At the ML-r2SCAN meta-GGA level, a dilute Ag impurity in Hf (hafnium) (P6_3/mmc, No. 194) shows a heat of solution from its element of 0.4 eV.
According to ML-r2SCAN meta-GGA, melt-quenched amorphous 45.2TiO2-19Ta2O5-35.7SiO2 (mol%) (remark: a learned potential made the glass) has a formation energy of -2.9 eV/atom.